A fitted model's guesses (not calculations).

[ML-HSE06 with spin–orbit coupling] GaAs0.875P0.125–In0.25Al0.375Ga0.375As heterointerface, coherently strained to (001)-oriented GaAs0.375Sb0.625 (remark: this method failed a lab check): barrier height for electrons going from GaAs0.875P0.125 to In0.25Al0.375Ga0.375As = 0.19 eV